ML estimates for real and hypothetical materials:

Q: What does ML-r²SCAN+rVV10 give for the (10-10) surface of Tl2S [P31m] (from the bulk band edges)?
A: The E_vac − E_VBM is 4.31 eV.

Task: estimate the ML-r²SCAN+rVV10 result for ordered K0.2Cs0.8I [Immm].
Answer: electron effective mass 0.37 m_0

Q: What does ML-r²SCAN+rVV10 with HSE06 band edges give for N replacing S (N(S)) in SnS2 [R-3m] (remark: further charges may be stable)?
A: The E(-1/0) - E_VBM is 1.34 eV.

Q: What does ML-r²SCAN give for (Mo,Ge)Ox-inserted amorphous SiO2/HfO2 (inserted cations: 75% Mo, 25% Ge) (remark: a learned potential made the glass; this method failed a lab check; the HfO2 is largely crystalline)?
A: The threshold voltage shift is -0.200 V.

Task: estimate the ML-r²SCAN+rVV10 result for P-3m1 TiSe2(0001) on a Pm-3m HfRu(110) substrate (remark: this method failed a lab check).
Answer: work of interfacial separation 1.98 J/m2

Q: What does ML-RPBE give for the (001) surface of VMnCoAl [P4mm]?
A: The E_ads of OH (RPBE) is -1.19 eV.

Task: estimate the ML-r²SCAN with HSE06 band edges result for a vacancy on the Zn sublattice (V(Zn)) in ZnBe2Se3 [Cc] (in the growth that favours it most) (remark: further charges may be stable).
Answer: defect formation energy with EF halfway between the VBM and CBM 0.30 eV

Q: What does ML-r²SCAN+rVV10 give for Si3Se2S4 [C2/c] (remark: without LO-TO splitting)?
A: The maximum zone-center phonon frequency (no LO-TO splitting) is 604 cm⁻¹.

Task: estimate the ML-r²SCAN+rVV10 result for the (10-17) surface of K2SnSe2 [R-3m].
Answer: specific surface energy 0.27 J/m2

Q: What does ML-RPBE give for the (001) surface of ScTi24Fe4Au9 [Pmmn]?
A: The E_ads of CO (RPBE) is -2.42 eV.

Task: estimate the ML-r²SCAN+rVV10 with HSE06 band edges result for a Cmcm ScSi(001) contact to Fd-3m Lu2Sn2O7(110) (remark: this method failed a lab check).
Answer: n-type barrier height 0.66 eV

Q: What does ML-r²SCAN give for Au2AsSn [R3m]?
A: The shear modulus G is 17.5 GPa.

Task: estimate the ML-r²SCAN+rVV10 result for Na3MgSb3 [Cm].
Answer: predicted Eg 0.04 eV

Task: estimate the ML-r²SCAN result for indium zinc germanium oxide glass (In0.87Zn0.07Ge0.06O1.495) (remark: a learned potential made the glass).
Answer: static dielectric constant 15.6

Task: estimate the ML-r²SCAN+rVV10 result for NaSrLaBr6 [P-31c].
Answer: electron effective mass 33 m_0

Task: estimate the ML-r²SCAN result for Mg5OS4 [P4212].
Answer: electronic contribution to the dielectric constant from r2SCAN 4.43